Surrogate-model predictions

Compound	Theory	Work of separation [J/m²]
Ca3SnO (100) [Pm-3m]/BaSe (100) [Fm-3m] junction	estimated r2SCAN+rVV10	0.7